| formula | space group | case | functional | remark | result |
|---|---|---|---|---|---|
| CrN | Immm | C on N's site | ML-r²SCAN with HSE06 band edges | further charges may be stable | transition level above valence band (0/-1) 0.6 eV |
| melt-quenched amorphous Ga–Te–Se (47 at.% Ga, 8 at.% Te and 45 at.% Se) | - | - | ML-r²SCAN+rVV10 | a learned potential made the glass | Young's modulus 44 GPa |
| melt-quenched amorphous Ti–P–Te (13 at.% Ti, 12 at.% P and 75 at.% Te) | - | - | ML-r²SCAN+rVV10 | a learned potential made the glass | Young's modulus 22 GPa |
| EuYNiSn5Pd12 | Cmm2 | - | ML-r²SCAN | - | formation energy -0.6 eV/atom |
| Ca4CrPO10 | P1, triclinic | - | ML-r²SCAN+U and HSE06 | - | static dielectric constant 10 |
| NaSbP2S6 | P2_1/c, monoclinic | - | ML-r²SCAN and r²SCAN+rVV10 | - | static dielectric constant 16 |
| Ni2Rh2O5 | P321 | - | ML-r²SCAN | without LO-TO splitting | highest zone-center phonon 621 cm-1 |
| Sr4SiN4 | P-1, triclinic | - | ML-r²SCAN+rVV10 | - | shear modulus 35 GPa |
| HfO2 | Pca21 | Nb on Hf's site | ML-HSE06 | further charges may be stable | transition level above valence band (0/-1) 4.2 eV |
| NaPb2(SiO3)2F | P6_3/mmc, hexagonal | - | ML-HSE06 | - | predicted band gap 4.5 eV |
| ZnGa2O4(100)/SiO2(001) (P4_12_12) interface | - | - | ML-r²SCAN+rVV10 with HSE06 band edges | - | valence offset (film less substrate) 0.3 eV |
| Cs5Ca5Te6 | P-3m1, trigonal | - | ML-r²SCAN+rVV10 | - | bulk modulus 15 GPa |
| Sn dissolved in Al at 550 K | - | - | ML-r²SCAN | - | free energy of segregation to grain boundaries -0.7 eV |
| CdGaPSe | R3m, rhombohedral | (11-20) slab | ML-r²SCAN+rVV10 | - | ionization potential 5.7 eV |
| melt-quenched amorphous Si-Mg-Y-O-N (cation ratio Si:Mg:Y = 58:33:9, N/(N+O) = 0.39) | - | - | ML-r²SCAN with HSE06's shift | a learned potential made the glass; this method failed a lab check | predicted Tauc gap 5.0 eV |
| FeCo(110) contact on cubic HfO2(111) | - | - | ML-r²SCAN+rVV10 with HSE06 band edges | this method failed a lab check | electron barrier 1.9 eV |
| H18C19SN4O2 | C2/m | - | ML-r²SCAN+rVV10 | - | predicted band gap 2.2 eV |
| NiAs/GaAs(001) stack | - | - | ML-r²SCAN with HSE06 band edges | this method failed a lab check | electron barrier 0.8 eV |
| tetragonal BaTiO3(100)/RbSmSe2(0001) interface | - | - | ML-r²SCAN+rVV10 with HSE06 band edges | 4f levels left out | valence offset (film less substrate) -3.1 eV |
| Ta2AlC(0001) contact on Sr3Ti2O7(001) | - | - | ML-r²SCAN+rVV10 with HSE06 band edges | this method failed a lab check | electron barrier 0.0 eV |
| melt-quenched amorphous AlTeOx (Al:Te = 71:29) | - | - | ML-r²SCAN with HSE06's shift | a learned potential made the glass; this method failed a lab check | predicted Tauc gap 4.1 eV |
| Cs2RbFeF6 | Cm, monoclinic | - | ML-r²SCAN+U | - | formation energy -2.9 eV/atom |
| Hf6O2N | P6_3/mmc, hexagonal | point defect Vac_N (q = 0), N-rich growth conditions | ML-r²SCAN | - | formation energy 3.7 eV |
| Ba4PdAu2 | C2/m, monoclinic | - | ML-r²SCAN | - | formation energy -0.6 eV/atom |
| Ca3Hf6GaTe3N9 | P21/c | at 300 K | ML-r²SCAN | - | isotopically pure lattice thermal conductivity 5 W/(m K) |
| Ta(110)/corundum-type In2O3(01−12) stack | - | - | ML-r²SCAN+rVV10 with HSE06 band edges | - | electron barrier -0.7 eV |
| BaIn6Pd2Rh4 | I-4m2, tetragonal | - | ML-PBEsol | - | bulk modulus 109 GPa |
| CsRb2Ca2Br7 | P2_1/c, monoclinic | - | ML-r²SCAN+rVV10 | - | electron effective mass 0.4 m_e |
| K2Be3OsCl4F8 | P2, monoclinic | - | ML-HSE06 | - | predicted band gap 2.2 eV |
| SrAu2Zn3 | P6/mmm, hexagonal | - | ML-r²SCAN | - | resistivity at 300 K 18 μΩ cm |
| HfRh/Ge(001) stack | - | - | ML-r²SCAN with HSE06 band edges | this method failed a lab check | electron barrier 0.5 eV |
| In0.1875Al0.75Ga0.0625As/Ga0.5625Al0.4375As heterostructure, strained to In0.25Al0.75As (001) | - | - | ML-HSE06 + SOC | this method failed a lab check | hole barrier from the first layer into the second -0.3 eV |